Predictions of a model fitted to DFT:

When Co5NiRh6 (space group Immm, no. 71) is calculated with ML-DFT (r2SCAN), the reflectance at a wavelength of 450 nm is 65.3 %. When Mg3V4Zn6Ag40Au2 (space group P1, no. 1) is calculated with ML-DFT (r2SCAN), the imaginary relative permittivity (2nk) at 633 nm is 17.2.